Surrogate-model predictions for known or invented materials:

[ML-DFT-HSE06] amorphous SiMgScON (27.6 at.% Si, 6.9 at.% Mg, 3.8 at.% Sc, 49.3 at.% O and 12.3 at.% N) (remark: a learned potential made the glass): predicted bandgap energy with band tails included = 4.56 eV
[ML-DFT-r2SCAN] amorphous As56Al35Y9 oxynitride with 20% N (remark: a learned potential made the glass): predicted bandgap energy with band tails included = 2.96 eV
[ML-DFT-HSE06] amorphous Y52Si48 oxynitride with 36% N (remark: a learned potential made the glass): predicted bandgap energy with band tails included = 4.23 eV
[ML-DFT-HSE06] amorphous Te-Se-Sb-Si (25 at.% Se, 13 at.% Sb and 5 at.% Si, balance Te) (remark: a learned potential made the glass): predicted electronic gap not counting tail states = 1.34 eV
[ML-DFT-HSE06] amorphous SiTaYON (24.3 at.% Si, 8.2 at.% Ta, 3.2 at.% Y, 45 at.% O and 19.3 at.% N) (remark: a learned potential made the glass): predicted bandgap energy with band tails included = 3.59 eV
[ML-DFT-HSE06] amorphous Si74Al22Y4 oxide (remark: a learned potential made the glass): predicted bandgap energy with band tails included = 5.99 eV
[ML-DFT-HSE06] amorphous Sb-Ge (27 at.% Ge, balance Sb) (remark: a learned potential made the glass): predicted electronic gap not counting tail states = 1.25 eV
[ML-r2SCAN+D3] amorphous Ga-As-Se-Te (29 at.% As, 19 at.% Se and 10 at.% Te, balance Ga) (remark: a learned potential made the glass): predicted electronic gap not counting tail states = 1.64 eV
[ML-DFT-r2SCAN] amorphous lanthanum aluminum germanium tantalum oxide (Al/(La+Al+Ge+Ta) = 0.22, Ge/(La+Al+Ge+Ta) = 0.11, Ta/(La+Al+Ge+Ta) = 0.07) (remark: a learned potential made the glass): predicted bandgap energy with band tails included = 4.11 eV
[ML-DFT-HSE06] amorphous S-Si-Ga-Sb (28 at.% Si, 21 at.% Ga and 7 at.% Sb, balance S) (remark: a learned potential made the glass): predicted electronic gap not counting tail states = 2.21 eV
[ML-DFT-HSE06] amorphous Se-Te-Si (36 at.% Te and 11 at.% Si, balance Se) (remark: a learned potential made the glass): predicted electronic gap not counting tail states = 1.76 eV
[ML-DFT-HSE06] amorphous Ge23Ga4S73 (remark: a learned potential made the glass): predicted electronic gap not counting tail states = 2.99 eV
[ML-r2SCAN+D3] amorphous Ga20Ge22Se46Te12 (remark: a learned potential made the glass): predicted electronic gap not counting tail states = 1.58 eV
[ML-DFT-HSE06] amorphous SiAlON (35.1 at.% Si, 2.2 at.% Al, 40.7 at.% O and 21.9 at.% N) (remark: a learned potential made the glass): predicted bandgap energy with band tails included = 4.72 eV
[ML-DFT-r2SCAN] amorphous Si59La41 oxynitride with 19% N (remark: a learned potential made the glass): predicted bandgap energy with band tails included = 3.55 eV
[ML-DFT-HSE06] amorphous Ge22Sb9Te69 (remark: a learned potential made the glass): predicted electronic gap not counting tail states = 1.20 eV
[ML-DFT-HSE06] amorphous As23Ga8Ge11Te43S15 (remark: a learned potential made the glass): predicted electronic gap not counting tail states = 1.53 eV
[ML-DFT-HSE06] amorphous SiSrTaON (15.1 at.% Si, 13.9 at.% Sr, 9.7 at.% Ta, 47.2 at.% O and 14.1 at.% N) (remark: a learned potential made the glass): predicted bandgap energy with band tails included = 3.97 eV
[ML-DFT-r2SCAN] amorphous Ge47Y33Al20 oxide (remark: a learned potential made the glass): predicted bandgap energy with band tails included = 3.92 eV
[ML-DFT-r2SCAN] amorphous Mg69Si31 oxide (remark: a learned potential made the glass): predicted bandgap energy with band tails included = 3.99 eV
[ML-DFT-r2SCAN] amorphous As60Al40 oxynitride with 26% N (remark: a learned potential made the glass): predicted bandgap energy with band tails included = 2.75 eV
[ML-DFT-r2SCAN] amorphous silicon magnesium oxide (Mg/(Si+Mg) = 0.25) (remark: a learned potential made the glass): predicted bandgap energy with band tails included = 4.46 eV
[ML-DFT-HSE06] amorphous Se-As-S-Ge (30 at.% As, 12 at.% S and 4 at.% Ge, balance Se) (remark: a learned potential made the glass): predicted electronic gap not counting tail states = 2.31 eV
[ML-DFT-HSE06] amorphous Se-Ge-Si-As (25 at.% Ge, 10 at.% Si and 5 at.% As, balance Se) (remark: a learned potential made the glass): predicted electronic gap not counting tail states = 2.25 eV
[ML-DFT-HSE06] amorphous aluminum magnesium titanium silicon oxide (Mg/(Al+Mg+Ti+Si) = 0.38, Ti/(Al+Mg+Ti+Si) = 0.1, Si/(Al+Mg+Ti+Si) = 0.06) (remark: a learned potential made the glass): predicted bandgap energy with band tails included = 4.66 eV
[ML-DFT-HSE06] amorphous SiYTaON (25 at.% Si, 9.6 at.% Y, 2.2 at.% Ta, 50 at.% O and 13.3 at.% N) (remark: a learned potential made the glass): predicted bandgap energy with band tails included = 4.45 eV
[ML-DFT-r2SCAN] amorphous Mg50Si50 oxynitride with 13% N (remark: a learned potential made the glass): predicted bandgap energy with band tails included = 3.55 eV
[ML-DFT-HSE06] amorphous Te-Ge-Si-Ga (38 at.% Ge, 10 at.% Si and 8 at.% Ga, balance Te) (remark: a learned potential made the glass): predicted electronic gap not counting tail states = 1.41 eV
[ML-DFT-r2SCAN] amorphous As55Al40Sc5 oxynitride with 11% N (remark: a learned potential made the glass): predicted bandgap energy with band tails included = 3.08 eV
[ML-DFT-r2SCAN] amorphous AlLaTaON (18.3 at.% Al, 12.6 at.% La, 9.8 at.% Ta, 36.2 at.% O and 23.1 at.% N) (remark: a learned potential made the glass): predicted bandgap energy with band tails included = 2.88 eV
[ML-DFT-r2SCAN] amorphous aluminum yttrium lanthanum silicon oxide (Y/(Al+Y+La+Si) = 0.27, La/(Al+Y+La+Si) = 0.22, Si/(Al+Y+La+Si) = 0.1) (remark: a learned potential made the glass): predicted bandgap energy with band tails included = 4.27 eV
[ML-DFT-HSE06] amorphous Ge7Te13S80 (remark: a learned potential made the glass): predicted electronic gap not counting tail states = 2.47 eV